La4Sn3As12O2 (P-62m) | ML-r2SCAN+rVV10 | formation enthalpy with spin-orbit coupling -1.12 eV atom⁻¹
Ge13H6CuO5 (P-1) | ML-r2SCAN+rVV10 shifted to the HSE06 gap | direct-transition absorption onset at α = 10 × 10⁴ cm⁻¹ 2.06 eV
NaH<sub>4</sub>Cl (#59) | ML-r2SCAN + SOC | CB spin splitting 0.0 meV
AgPrSb<sub>2</sub> (#129) | ML-DFT-r2SCAN | visible light transmittance of a 10 nm film 28.2 %
MnP<sub>3</sub> (#8) | ML-DFT-HSE06 | estimated smallest direct band-gap energy E<sub>g</sub>,dir 1.28 eV
ThRhSb (F-43m) | ML-r2SCAN+rVV10 and r2SCAN | maximum thickness-mode electromechanical coupling coefficient k_t² 0.59 %
Al8TeSe3S8 (Ibam) | ML-r2SCAN+rVV10 | vibrational free energy at 100 K 44.7 meV per atom
Al<sub>4</sub>Ni<sub>5</sub>Zr (#123) | ML-DFT-r2SCAN | cohesive energy (E<sub>coh</sub>) 4.97 eV atom⁻¹
ZnNi<sub>6</sub>Sb (#123) | ML-DFT-r2SCAN | largest sphere-integrated spin magnetisation 0.44 μB
ZnNiY (#189) | ML-DFT-r2SCAN | R(450 nm) 56.0 %
PdSc<sub>3</sub>Sr (#31) | ML-r2SCAN+rVV10 | ratio of absorption cross-section to particle volume for a small sphere suspended in water at wavelengths of 400 to 700 nm 26.8 μm²/μm³
MoW<sub>4</sub>O<sub>12</sub> (#12) | ML-DFT-r2SCAN | cohesive energy (E<sub>coh</sub>) 6.41 eV atom⁻¹